Predictions of a model fitted to DFT

Formula, Symmetry, System, Functional, Remark, Result
Co5Y5Ge6P4, Pc, -, ML-DFT-r2SCAN, -, predicted energy gap 0.00 eV
GaSr2CaO4F, I4/mcm, oxygen vacancy defect, ML-r²SCAN with HSE06 band edges, further charges may be stable, E(0/+1) - E_VBM 2.86 eV
Ga2EuSi2, P-3m1, -, ML-DFT-r2SCAN, -, compression modulus 67 GPa
"crystalline Ta3ZrC4 electrode on amorphous Al2O3, interfacial oxygen 2 nm⁻²", -, -, ML-DFT-r2SCAN, a learned potential made the glass, unrelaxed work of separation 3.08 J/m2
GaNi6Mg2, P4_2/mnm, -, ML-DFT-r2SCAN, -, formation enthalpy -0.17 eV atom⁻¹
Ag(111)/single-layer ZrS2 contact, -, -, ML-r²SCAN+rVV10, -, unrelaxed work of separation W_sep 0.85 J/m2
calcium tungsten oxide(0 0 1) slab, P2_1/c, -, ML-r²SCAN+rVV10, -, ionisation energy 7.05 eV
AgNi4La, F-43m, -, ML-DFT-r2SCAN, -, ħω_p 2.90 eV
MgAl2O4(100)/As2Se3(010) interface, -, -, ML-r²SCAN+rVV10 with HSE06 band edges, -, ΔEv (film relative to the substrate) -3.12 eV
SrZn2TeS2, I-42d, -, ML-r²SCAN+rVV10, without LO-TO splitting, highest optical phonon frequency at Γ 316 1/cm
Li(100)/SiS2(010), -, -, ML-r²SCAN+rVV10, this method failed a lab check, W_sep 0.62 J/m2
Y4Ra3O9, R-3, "iodine-on-oxygen substitution, at the defect's most favorable μ limit", ML-r²SCAN with HSE06 band edges, further charges may be stable, formation energy for EF in the middle of the band gap 1.77 eV
BaNaAgSn3S8, Cmm2, -, ML-r²SCAN+rVV10, -, predicted energy gap 1.35 eV
F-43m LiZnP(110) on I4/mcm BaTe2(112), -, -, ML-r²SCAN+rVV10 with HSE06 band edges, -, ΔEv (film relative to the substrate) -0.12 eV
FeAcPb2O6, R3, "Ac–Fe antisite pair, charge: 0", ML-r²SCAN+U, -, defect formation energy E_form of a closely spaced antisite pair 1.62 eV
CdHgAsCl, Pmma, -, "ML-r²SCAN+rVV10, averaged at 300 K", -, average effective mass of holes 0.54 m0
KHgPO4, Cm, -, ML-DFT-HSE06, -, predicted energy gap 3.61 eV
InZnTi2(1 0 1) slab, P4/mmm, -, ML-DFT-r2SCAN, -, workfunction 4.09 eV
Pb2SiO3Cl2, P4/mbm, -, ML-DFT-r2SCAN, without LO-TO splitting, highest optical phonon frequency at Γ 946 1/cm
"SiGe (Ge fraction 0.125)/GaAs heterojunction, coherently strained to (001)-oriented Si0.75Ge0.25", -, -, ML-HSE06 + SOC, this method failed a lab check, ΔEv (first layer relative to the second layer) -0.33 eV
Mg(0001)/PrB6(111), -, -, ML-r²SCAN+rVV10, this method failed a lab check, W_sep 1.29 J/m2
CuBe2AlS4, Pmn21, "Be on S's site, in the growth that favours it most", ML-r²SCAN+rVV10 with HSE06 band edges, further charges may be stable, formation energy for EF in the middle of the band gap 4.24 eV
amorphous B0.61Al0.29Ca0.1O1.45, -, -, ML-r²SCAN+rVV10, a learned potential made the glass, formation energy -2.83 eV atom⁻¹
Gd3Tl3VNiO15, P21/c, at 300 K, ML-DFT-r2SCAN, -, isotopically pure κph 2.43 W/(m K)
V5YN6, P-62m, -, ML-DFT-r2SCAN, -, resistivity ρ at 300 K 28.8 μΩ cm
MgBa4Si2N6, Fddd, carbon-on-nitrogen substitution, ML-r²SCAN with HSE06 band edges, further charges may be stable, E(-1/0) - E_VBM 1.24 eV
"MgTe/Hg0.1875Cd0.8125Se0.25Te0.75 heterojunction, coherently strained to (001)-oriented CdTe", -, -, ML-HSE06 + SOC, this method failed a lab check, ΔEv (first layer relative to the second layer) -0.65 eV
film of Ir(111) on Si2N2O(110) (sinoite structure), -, -, ML-r²SCAN+rVV10 with HSE06 band edges, -, electron barrier height 4.56 eV
"β-(Al0.125Ga0.875)2O3/β-Ga2O3 heterojunction, coherently strained to (−201)-oriented β-Al1.25In0.5Ga0.25O3", -, -, an ML model of a dielectric-dependent hybrid + SOC, this method failed a lab check, ΔEc (second layer relative to the first layer) -0.16 eV
PtNi2Si4(10-11) slab, R-3m, -, an ML model of the study of adsorption in HSE06 (starting from r²SCAN's structures), -, ΔE_ads(CH3) at the HSE06 level -0.25 eV
MgAl2Te4, I-4, (100) surface, ML-r²SCAN+rVV10, -, ionisation energy 5.67 eV
amorphous In34Se49Sn17, -, -, ML-r²SCAN with HSE06's shift, a learned potential made the glass; this method failed a lab check, predicted optical gap E_opt from Tauc extrapolation 0.68 eV